Every entry in this file is a machine-learned estimate of what the listed functional would return, not a calculated or measured result. Some random noise has been added.

For a single Sc interstitial at the interface that Si(111) forms with MgPd (relaxed from COD 1538006) (remark: an idealized interface), ML-r2SCAN gives the segregation energy (energy change on moving the dopant from inside the semiconductor to its most stable interface site) as -1.9 eV.
According to ML-r2SCAN, the segregation energy (dopant energy at the best interface site minus that inside the semiconductor) for the Ta₅Si₃/Ge(001) heterointerface hosting substitutional Zn on the Ge site (remark: an idealized interface) equals -1.2 eV.
The ML-r2SCAN result for the segregation energy (negative when the best interface site is more stable than a site inside the semiconductor) of an interface between Ti₃Pt₅ and Si(110) containing a single Na interstitial (remark: an idealized interface) is about -2.3 eV.
The ML-r2SCAN data give the interface segregation energy for Nb on Ge(111) with an interstitial Ta atom at the interface (remark: an idealized interface) as -4.3 eV.
According to ML-r2SCAN, the best-site segregation energy for an interface between Mg and Si(110) containing Al on the Si sublattice (remark: an idealized interface) equals -0.7 eV.
Going by ML-r2SCAN, the interface segregation energy (referenced to the dopant inside the semiconductor, negative if the best interface site attracts it) for an interface between Mg (hcp) and SiGe(001) containing an extra Al atom between lattice sites (remark: an idealized interface) should be about -3.4 eV.
In ML-r2SCAN, the interfacial segregation energy associated with a single C atom replacing Si located at the SiGe(001)/Ni₃Si boundary (remark: an idealized interface) is -0.1 eV.
Next is a single C interstitial located at the Si(111)/Ir₂Si (Co2Si type) boundary (remark: an idealized interface), where ML-r2SCAN puts the segregation energy (best interface site versus semiconductor bulk, negative values favour pile-up) at -1.65 eV.
ML-r2SCAN segregation energy (minimum dopant energy over interface sites minus its energy within the semiconductor) for one Sb atom in place of a host Si atom at the SiGe(001) face beneath a layer of amorphous Ti₀.₆Zn₀.₄O₁.₆ (remark: an idealized interface; a learned potential made the glass): -0.6 eV.
Density functional theory with ML-r2SCAN puts the segregation energy for one F atom in an interstitial position located at the Si(001)/ScNi (relaxed from COD 1523178) boundary (remark: an idealized interface) at -1.7 eV.
Q: What is the ML-r2SCAN bulk-to-interface transfer energy (dopant energy at the best interface site minus that in the semiconductor) for an interstitial W atom at the interface between Nb₃Ir (relaxed from COD 4124664) and Si(111) (remark: an idealized interface)? A: about -2.5 eV.
Checked the ML-r2SCAN best-site segregation energy (interface minus semiconductor interior) for an interstitial Cl atom at the interface of Ge(001) with an overlayer of Ti₅Ge₃ (remark: an idealized interface) and got -2.07 eV.
The ML-r2SCAN number for the segregation energy per dopant atom of Be on the Ge sublattice at the interface that Ge(110) forms with Na (remark: an idealized interface) is -0.66 eV.
Method: ML-r2SCAN; property: interface segregation energy (referenced to the dopant inside the semiconductor, negative if the best interface site attracts it); structure: a single vanadium interstitial at an interface site in the amorphous SiO₂/Ge(001) stack (remark: an idealized interface; a learned potential made the glass); value: -3.12 eV.
